Values estimated by a neural network for known or invented materials (not first-principles results).

We ran ML-r²SCAN on Ba2CaWO6 [P42/mnm, #136] and found that its estimated least direct gap is 3.20 eV. We ran ML-HSE on Ca4ZnCu3W2O14 [P3m1, #156] and found that its estimated least direct gap is 3.22 eV. When CdAlGeP3 [P1, #1] is calculated with ML-r2SCAN+rVV10, the estimated least direct gap is 1.62 eV. When Na2Cr4O13 [P-1] is calculated with ML-r²SCAN, the estimated least direct gap is 2.32 eV. When BrTl2LaF8 [I-4m2] is calculated with ML-r²SCAN, the estimated least direct gap is 2.14 eV. We ran ML-HSE on Fr2NiSe2 [Immm, #71] and found that its estimated least direct gap is 2.55 eV. We ran ML-rev-vdW-DF2 on MgAlIrS4 [Imma, #74] and found that its estimated least direct gap is 1.37 eV. When CsPaN14 [P1, #1] is calculated with ML-r2SCAN+rVV10, the estimated least direct gap is 2.12 eV.